Surrogate-model predictions

Within ML-estimated HSE06, a substitutional Br impurity at the Te site neighboring a F interstitial (Br_Te–Fᵢ) in zinc-blende CdTe (F4̄3m) is found to have a pairing energy (isolated defects minus complex) for EF at the CBM of 0.59 eV.

Within ML-r2SCAN, diffusion of interstitial Y in diamond-cubic Si (q = +3) is found to have a migration barrier of 1.31 eV.

A substitutional Fe impurity at the Zr site neighboring a substitutional W impurity at the Zr site (Fe_Zr–W_Zr) in baddeleyite (ZrO₂) was studied in surrogate HSE06, where its pairing energy (isolated defects minus complex) for (Fe_Zr–W_Zr)••• from Fe_Zr• + W_Zr•• equals -0.23 eV.

Within surrogate HSE06, O-vacancy-assisted migration of O-site Te in corundum Al₂O₃ (q = +2) is found to have a migration barrier of 3.38 eV.

A substitutional Al impurity at the C site neighboring a substitutional Ti impurity at the Si site (Al_C–Ti_Si) in 4H-SiC was studied in ML-HSE06, where its pairing energy (isolated defects minus complex) for neutral defects equals 0.6 eV.

A substitutional O impurity at the P site neighboring a Mn interstitial (O_P–Mnᵢ) in zinc-blende InP (F4̄3m) was studied in surrogate HSE06, where its pairing energy (isolated defects minus complex) for neutral defects equals 0.75 eV.

A substitutional Si impurity at the La site neighboring a substitutional W impurity at the Al site (Si_La–W_Al) in rhombohedral LaAlO₃ (R3̄c) was studied in ML-HSE06, where its pairing energy (isolated defects minus complex) for (Si_La–W_Al)• from Si_La• + W_Al× equals 0.75 eV.

Re on Sn's site next to interstitial K in rutile SnO2 was studied in ML-HSE06, where its pairing energy (isolated defects minus complex) for EF at the CBM equals -0.24 eV.

Within ML-estimated HSE06, a substitutional Al impurity at the In site neighboring a substitutional Te impurity at the O site (Al_In–Te_O) in c-In₂O₃ is found to have a pairing energy (isolated defects minus complex) for EF at midgap of 1.05 eV.

A substitutional Ge impurity at the Ca site neighboring a Cl interstitial (Ge_Ca–Clᵢ) in alpha-CaF₂ was studied in surrogate HSE06 (remark: shallow levels aren't counted), where its (3+/2+) thermodynamic transition level above the valence band edge equals 1.52 eV.

A substitutional As impurity at the N site neighboring a substitutional Zr impurity at the Al site (As_N–Zr_Al) in wurtzite AlN was studied in ML-HSE06 (remark: shallow levels aren't counted), where its (4+/3+) thermodynamic transition level below the conduction band edge equals 5.46 eV.

Within ML-predicted HSE06, a substitutional S impurity at the O site neighboring antisite Zn on the O sublattice (S_O–Zn_O) in zincite (ZnO) is found to have a pairing energy (isolated defects minus complex) for EF at midgap of 0.46 eV.

A substitutional Li impurity at the Zr site neighboring a substitutional Zn impurity at the Zr site (Li_Zr–Zn_Zr) in zircon (ZrSiO₄) was studied in surrogate HSE06, where its pairing energy (isolated defects minus complex) for EF at midgap equals -1.63 eV.

Within ML-HSE06, a Mn interstitial neighboring a N interstitial (Mnᵢ–Nᵢ) in 2H-WSe₂ is found to have a pairing energy (isolated defects minus complex) for EF at the CBM of 1.25 eV.

Diffusion of interstitial Hf in cuprite Cu₂O (q = +4) was studied in ML-estimated HSE06, where its migration barrier equals 1.16 eV.

A substitutional O impurity at the N site neighboring a substitutional Sr impurity at the Ga site (O_N–Sr_Ga) in wurtzite GaN (P6₃mc) was studied in surrogate HSE06, where its pairing energy (isolated defects minus complex) for EF at the CBM equals 1.26 eV.

A Co interstitial neighboring a H interstitial (Coᵢ–Hᵢ) in cubic Sc₂O₃ was studied in ML-estimated HSE06 (remark: shallow levels aren't counted), where its (4+/3+) thermodynamic transition level above the valence band edge equals 0.88 eV.

Within ML-predicted HSE06, a substitutional O impurity at the N site neighboring a substitutional Ta impurity at the B site (O_N–Ta_B) in h-BN is found to have a pairing energy (isolated defects minus complex) for (O_N–Ta_B)′ from O_N× + Ta_B′ of 4.02 eV.

Within ML-predicted HSE06, Ga on Mo's site next to N on S's site in 2H-MoS2 (P63/mmc) (remark: shallow levels aren't counted) is found to have a (1-/2-) thermodynamic transition level below the conduction band edge of 0.78 eV.

Diffusion of interstitial Pt in zinc-blende ZnTe (q = +2) was studied in surrogate r2SCAN, where its migration barrier equals 0.74 eV.

Within ML-predicted r2SCAN, Cr migration by the vacancy mechanism in Ge (Fd-3m) (diamond-cubic, on Ge's site, paired with a vacancy of Ge, charge -1) is found to have a migration barrier of 0.99 eV.

Si on W's site next to interstitial F in 2H-WS2 (P63/mmc) was studied in surrogate HSE06, where its pairing energy (isolated defects minus complex) for neutral defects equals 0.38 eV.

F on O's site next to interstitial F in tetragonal SrTiO3 (I4/mcm) was studied in surrogate HSE06, where its pairing energy (isolated defects minus complex) for (F_O–Fᵢ)•• from F_O• + Fᵢ• equals 0.1 eV.

A substitutional Au impurity at the Si site neighboring a substitutional Re impurity at the Si site (Au_Si–Re_Si) in zinc-blende SiGe (F4̄3m) (ordered mixed crystal) was studied in ML-HSE06 (remark: shallow levels aren't counted), where its (1-/2-) thermodynamic transition level above the valence band edge equals 0.99 eV.